These calculated values have been blurred a little, so none is exact

compound; space group; system; theory; remark; result
alpha-BeO; -; interstitial H atom adjacent to a single O vacancy; approximate HSE06; -; pair binding energy at total charge -1 0.29 eV
rutile SnO2; -; nearest-neighbor pair of N replacing an O atom and a Ga_Sn substitution; approximate HSE06; Ga_Sn–N_O(+3) has rearranged away from the named sites; transition level above valence band (+3/-1) 1.39 eV
β-Si3N4; -; nearest-neighbor pair of O replacing a N atom and substitutional O on the N sublattice; approximate HSE06; the host may rearrange around O_N(-1); binding energy associated with O_N(-1) + O_N(+1) → O_N–O_N(0) 1.37 eV
diamond cubic Si; Fd-3m; single O interstitial adjacent to Al substituting for Si; approximate HSE06; -; pair binding energy for a Fermi level at mid-gap -0.06 eV
Hf0.5Zr0.5O2 in hafnia's polar orthorhombic form, with Hf and Zr in alternate (001) planes; -; extra H atom between lattice sites paired with a vacant Hf site at nearest-neighbour distance; approximate HSE06; v_Hf can rearrange into a lower defect; binding energy (Fermi level at mid-gap) 2.18 eV
α-GaN; -; N_i interstitial; approximate HSE06; -; transition level above valence band (0/-1) 2.63 eV
4H-SiC; -; O at a site normally held by C directly beside N on the C sublattice; approximate HSE06; -; transition level above valence band (+3/+2) 0.78 eV
w-AlN; -; nearest-neighbour pair of the Mg_Al substitutional defect and Li at a site normally held by Al; approximate HSE06; -; binding energy (positive if they attract) (Li_Al(0) + Mg_Al(0) → Li_Al–Mg_Al(0)) 0.17 eV
AlAs; -; Sn(i) with charge +2, zinc-blende; approximate r2SCAN; -; migration barrier (in all three dimensions) 1.01 eV
θ-Al2O3; -; vacant O site and Hf at a site normally held by Al side by side; approximate HSE06; Hf_Al–v_O(+3) has rearranged away from the named sites; location of ε(+3/+1) above the valence band edge 3.37 eV
zinc-blende InP; F-43m; one Cd atom in place of a host In atom as a nearest neighbour of C on the P sublattice; approximate HSE06; C_P–Cd_In can rearrange into a lower defect; binding energy for C_P(-1) + Cd_In(-1) → C_P–Cd_In(-2) -0.53 eV
fluorite CaF2; -; calcium vacancy paired with interstitial fluorine; approximate HSE06; -; binding energy for v_Ca(-1) + F_i(0) → v_Ca–F_i(-1) 1.25 eV
zircon, ZrSiO4; -; yttrium on the zirconium site beside an aluminum atom occupying a silicon site; approximate HSE06; the host may rearrange around Al_Si–Y_Zr(+1); +1/0 charge-state transition energy above the VBM 0.07 eV
wurtzite ZnO; P63mc; Al on Zn's site next to N on O's site; approximate HSE06; -; binding energy (positive if they attract) (Al_Zn(+1) + N_O(-1) → Al_Zn–N_O(0)) 0.56 eV
m-ZrO2; -; Mg_Zr-Ta_Zr pair; approximate HSE06; "the host may rearrange around Mg_Zr–Ta_Zr(+2); the host may rearrange around Mg_Zr–Ta_Zr(+1)"; +2/+1 level relative to the VBM 0.65 eV
β-Ga2O3; C2/m; Ca at a site normally held by Ga paired with the Zn_Ga substitutional defect at nearest-neighbour distance; approximate HSE06; -; -1/-2 thermodynamic level (from VBM) 1.83 eV